Estimated by a model fitted to DFT

Q: What does surrogate hybrid DFT (HSE06) give for Be(i)-Se(O) in monoclinic HfO2 (remark: shallow levels aren't counted)?
A: The transition level (0/2-) below Ec is 0.27 eV.

Task: estimate the surrogate hybrid DFT (HSE06) result for Br on O's site next to Cl on O's site in MgO [Fm-3m].
Answer: Eb (Br(O)^{1-} + Cl(O)^{1+} → (Br(O)–Cl(O))^{0}, > 0 is attractive) 0.74 eV